Machine-learning estimates, not calculations

Crystal & Method & Remark & Work of separation [J/m2] \\
\hline
NbN(10-10) [P-6m2]/V8N(110) [P4_2/mnm] interface & ML-predicted r²SCAN+rVV10 & - & 4.4 \\
Ti2AlC(0001) [P6_3/mmc]/ZrNi3(0001) [P6_3/mmc] interface & ML-predicted r²SCAN+rVV10 & - & 4.5 \\
La(111) on TiSi2(010) (C49 structure) & ML-predicted r²SCAN+rVV10 & this method has passed no lab check, and failed one on pairs that react & 2.7 \\
I4/mcm Pt3Ge(112) on Cmcm ScGe2(010) & ML-predicted r²SCAN+rVV10 & - & 3.3 \\
Fm-3m ErSb(100) on Pm-3m AuZn(110) & ML-predicted r²SCAN+rVV10 & - & 1.4 \\
Nb(110)/TaN(10−10) (tungsten carbide type) & ML-predicted r²SCAN+rVV10 & this method has passed no lab check, and failed one on pairs that react & 3.8 \\
Ti8C5(0001) [R-3m]/AlN(0001)A [P6_3mc] interface & ML-predicted r²SCAN+rVV10 & this method failed a lab check: work of separation & 4.5 \\
P4/mbm Nb3B2(100) on Pmmn CuTe(001) & ML-predicted r²SCAN+rVV10 & - & 2.4 \\
Pm-3m SmRh(111) on Fm-3m Al(111) & ML-predicted r²SCAN+rVV10 & - & 3.4 \\
Ge(110) [Fd-3m]/NaInSe2(10-14) [R-3m] interface & ML-predicted r²SCAN+rVV10 & - & 0.7 \\
FePt(101) [P4/mmm]/V3B2(110) [P4/mbm] interface & ML-predicted r²SCAN+rVV10 & - & 4.8 \\
GdScO3(001) [Pnma]/Ge2ON2(110) [Cmc2_1] interface & ML-predicted r²SCAN+rVV10 & - & 1.8 \\
Ga4GeO8(20-1) [C2/m]/Li2Te(111) [Fm-3m] interface & ML-predicted r²SCAN+rVV10 & - & 0.6 \\
Fm-3m Pt(110) on P63/mmc CuAlO2(10-10) & ML-predicted r²SCAN+rVV10 & this method failed a lab check: work of separation & 1.4 \\
P4/mmm PdHg(110) on I41/amd MoB(001) & ML-predicted r²SCAN+rVV10 & - & 2.4 \\
Ba5Nb4O15(0001) [P-3m1]/ZnTiO3(0001) [R-3] interface & ML-predicted r²SCAN+rVV10 & - & 1.3 \\
P63/mmc Zr(0001) on R-3m CuAlO2(11-20) & ML-predicted r²SCAN+rVV10 & this method failed a lab check: work of separation & 2.2 \\
CdS(110) [F-43m]/Ba2PdF6(100) [Cmce] interface & ML-predicted r²SCAN+rVV10 & - & 0.7 \\
Nb3Pt(100) [Pm-3n]/BaTe(100) [Fm-3m] interface & ML-predicted r²SCAN+rVV10 & this method failed a lab check: work of separation & 1.7 \\
WSi2(101) [I4/mmm]/BaBr2(001) [Pnma] interface & ML-predicted r²SCAN+rVV10 & this method failed a lab check: work of separation & 0.4 \\
Ta(100) [Im-3m]/ZrNi3(10-11) [P6_3/mmc] interface & ML-predicted r²SCAN+rVV10 & - & 5.5 \\
ZrMo2(111) [Fd-3m]/Ti2GaC(0001) [P6_3/mmc] interface & ML-predicted r²SCAN+rVV10 & - & 5.4 \\
CoSi(100) [P2_13]/Mo5Ge3(100) [I4/mcm] interface & ML-predicted r²SCAN+rVV10 & - & 2.7 \\
Nb(110)/rhombohedral MoB2-type MoB2(10−14) & ML-predicted r²SCAN+rVV10 & this method has passed no lab check, and failed one on pairs that react & 5.1 \\
Pt2Si(101) [I4/mmm]/ScTe(10-13) [P6_3/mmc] interface & ML-predicted r²SCAN+rVV10 & - & 2.7 \\
PaAs(100) [Fm-3m]/Y2C3(110) [I-43d] interface & ML-predicted r²SCAN+rVV10 & - & 1.8 \\
Li(110)/rock salt-type LiCl(110) & ML-predicted r²SCAN+rVV10 & this method failed a lab check: a work of adhesion's change between two substrates & 0.5 \\
TaN(11-20) [P-6m2]/InN(10-10) [P6_3mc] interface & ML-predicted r²SCAN+rVV10 & this method failed a lab check: work of separation & 2.4 \\
Rh(001)/BN(110) (zinc blende type) & ML-predicted r²SCAN+rVV10 & this method failed its lab check & 2.5 \\
NaMgAs(101) [P4/nmm]/Sr2In2O5(100) [Ima2] interface & ML-predicted r²SCAN+rVV10 & - & 2.6 \\
AuSn4(001) [Ccce]/MoP(10-10) [P-6m2] interface & ML-predicted r²SCAN+rVV10 & - & 1.3 \\
LaRh(010) [Cmcm]/BAs(110) [F-43m] interface & ML-predicted r²SCAN+rVV10 & this method failed a lab check: work of separation & 1.6 \\